# Estimates from a network trained on simulations for known or invented materials (not calculations)

## amorphous TeO$_2$-BaO (molar ratio 72:28)
ML-r2SCAN+rVV10 results
remark: a learned potential made the glass
modulus of elasticity in tension: 34.2 GPa